tetragonal Bi4Ca2Sn(1 1 1) surface [I4/mmm] by ML-DFT-r2SCAN -> surface energy 0.37 J/m2
cubic Co2HfRh(3 3 1) surface [Fm-3m] by ML-DFT-r2SCAN -> surface energy 2.36 J/m2
K2Sn2Se5 [C2/c], (24-1) surface by ML-r2SCAN+rVV10 -> surface energy 0.33 J/m2
cubic In2Y(1 1 1) surface [Fd-3m] by ML-DFT-r2SCAN -> surface energy 0.86 J/m2